Crystal & Symmetry & Case & Functional & Remark & Result \\
\hline
P43212 SiO2(001) on P63/mmc LiO(10-12) & - & - & ML-r2SCAN+rVV10 & - & interface dipole potential step ΔV 2.67 eV \\
C3H11AlOSi & C2/c, no. 15 & - & ML-r2SCAN shifted to the HSE06 gap & - & ideal solar cell efficiency η (thickness L = 0.5 μm, direct absorption) 0.0 % \\
Mg3GaSi3 & C2/m, no. 12 & - & ML-r²SCAN & - & αs (opaque sample) 44.3 % \\
Ag8SiS6 & Pna21 & Ag vacancy & ML-r2SCAN with HSE06 band edges & further charges may be stable & Ec − ε(-/0) 1.54 eV \\